# Values estimated by a neural network for real and hypothetical materials (not calculations)

formula	symmetry	method	result
Ba6IrGa2	No. 38	ML-r2SCAN meta-GGA	absorption cross section per unit volume of a small sphere in water from 400 to 700 nm 25.4 μm²/μm³
C12H19Ta3O5	C2	ML-r²SCAN+rVV10 shifted to the HSE06 gap	direct absorption edge (α = 10 μm⁻¹) 4.02 eV